interface between HfTi and a-HfO2, with 7 interfacial O atoms per nm² by ML-DFT (r2SCAN) (remark: a learned potential made the glass) -> work per unit area to separate the interface without relaxation 3.31 J/m^2
interface between Ag3Hf and a-HfSiO4 by ML-DFT (r2SCAN) (remark: a learned potential made the glass) -> work per unit area to separate the interface without relaxation 0.72 J/m^2
OsIn on amorphous ZrO2 by ML-DFT (r2SCAN) (remark: a learned potential made the glass) -> work per unit area to separate the interface without relaxation 0.49 J/m^2
interface between largely disordered Ni3Mo and a-ZrO2 by ML-DFT (r2SCAN) (remark: a learned potential made the glass) -> work per unit area to separate the interface without relaxation 2.50 J/m^2
crystalline Ta3AlC4 on amorphous Al2O3 by ML-DFT (r2SCAN) (remark: a learned potential made the glass) -> work per unit area to separate the interface without relaxation 1.42 J/m^2
interface between Bi3Ag and a-Al2O3 by ML-DFT (r2SCAN) (remark: a learned potential made the glass) -> work per unit area to separate the interface without relaxation 0.21 J/m^2
interface between crystalline Zr3PdN4 and a-Al2O3, with 4.5 interfacial O atoms per nm² by ML-DFT (r2SCAN) (remark: a learned potential made the glass) -> work per unit area to separate the interface without relaxation 4.08 J/m^2
interface between Ba3Zr and a-Al2O3 by ML-DFT (r2SCAN) (remark: a learned potential made the glass) -> work per unit area to separate the interface without relaxation 2.54 J/m^2
interface between Ag3Zr and a-Al2O3 by ML-DFT (r2SCAN) (remark: a learned potential made the glass) -> work per unit area to separate the interface without relaxation 0.94 J/m^2
interface between NiAu and a-HfO2 by ML-DFT (r2SCAN) (remark: a learned potential made the glass) -> work per unit area to separate the interface without relaxation 1.01 J/m^2
WSi3 on amorphous SiO2 by ML-DFT (r2SCAN) (remark: a learned potential made the glass) -> work per unit area to separate the interface without relaxation 0.47 J/m^2
crystalline W3TiN4 on amorphous HfSiO4 by ML-DFT (r2SCAN) (remark: a learned potential made the glass) -> work per unit area to separate the interface without relaxation 0.93 J/m^2
interface between crystalline TiW and a-Al2O3, with 7 interfacial O atoms per nm² by ML-DFT (r2SCAN) (remark: a learned potential made the glass) -> work per unit area to separate the interface without relaxation 2.34 J/m^2
interface between Pb3Bi and a-Al2O3 by ML-DFT (r2SCAN) (remark: a learned potential made the glass) -> work per unit area to separate the interface without relaxation 0.25 J/m^2
interface between Al3Sc and a-Al2O3 by ML-DFT (r2SCAN) (remark: a learned potential made the glass) -> work per unit area to separate the interface without relaxation 1.79 J/m^2
interface between crystalline PdRe and a-HfO2, with 4.5 interfacial O atoms per nm² by ML-DFT (r2SCAN) (remark: a learned potential made the glass) -> work per unit area to separate the interface without relaxation 2.33 J/m^2
interface between crystalline IrLu and a-HfO2 by ML-DFT (r2SCAN) (remark: a learned potential made the glass) -> work per unit area to separate the interface without relaxation 4.10 J/m^2
crystalline W3Ti on amorphous HfO2 by ML-DFT (r2SCAN) (remark: a learned potential made the glass) -> work per unit area to separate the interface without relaxation 3.39 J/m^2
crystalline Pd3Mo on amorphous ZrO2 by ML-DFT (r2SCAN) (remark: a learned potential made the glass) -> work per unit area to separate the interface without relaxation 2.03 J/m^2
interface between CrLa and a-SiO2 by ML-DFT (r2SCAN) (remark: a learned potential made the glass) -> work per unit area to separate the interface without relaxation 2.49 J/m^2
largely disordered Os3La on amorphous Al2O3 with 7 O/nm² between them by ML-DFT (r2SCAN) (remark: a learned potential made the glass) -> work per unit area to separate the interface without relaxation 2.51 J/m^2
interface between largely disordered ReGa and a-HfO2, with 7 interfacial O atoms per nm² by ML-DFT (r2SCAN) (remark: a learned potential made the glass) -> work per unit area to separate the interface without relaxation 2.70 J/m^2
interface between Ti3Pt and a-Al2O3, with 2 interfacial O atoms per nm² by ML-DFT (r2SCAN) (remark: a learned potential made the glass) -> work per unit area to separate the interface without relaxation 3.26 J/m^2
interface between largely disordered PtTi and a-HfO2, with 7 interfacial O atoms per nm² by ML-DFT (r2SCAN) (remark: a learned potential made the glass) -> work per unit area to separate the interface without relaxation 4.08 J/m^2
interface between crystalline Zr3HfC4 and a-HfSiO4, with 7 interfacial O atoms per nm² by ML-DFT (r2SCAN) (remark: a learned potential made the glass) -> work per unit area to separate the interface without relaxation 1.37 J/m^2
interface between Pd3Ta and a-ZrO2 by ML-DFT (r2SCAN) (remark: a learned potential made the glass) -> work per unit area to separate the interface without relaxation 1.71 J/m^2
interface between LaCu and a-Al2O3 by ML-DFT (r2SCAN) (remark: a learned potential made the glass) -> work per unit area to separate the interface without relaxation 2.93 J/m^2
interface between Pd3Nb and a-SiO2 by ML-DFT (r2SCAN) (remark: a learned potential made the glass) -> work per unit area to separate the interface without relaxation 0.50 J/m^2
interface between Zr3Al and a-Al2O3, with 2 interfacial O atoms per nm² by ML-DFT (r2SCAN) (remark: a learned potential made the glass) -> work per unit area to separate the interface without relaxation 2.93 J/m^2
interface between RhSc and a-Al2O3 by ML-DFT (r2SCAN) (remark: a learned potential made the glass) -> work per unit area to separate the interface without relaxation 3.07 J/m^2
Mg3Ir on amorphous ZrO2 by ML-DFT (r2SCAN) (remark: a learned potential made the glass) -> work per unit area to separate the interface without relaxation 2.07 J/m^2
Ti3V on amorphous HfO2 by ML-DFT (r2SCAN) (remark: a learned potential made the glass) -> work per unit area to separate the interface without relaxation 4.18 J/m^2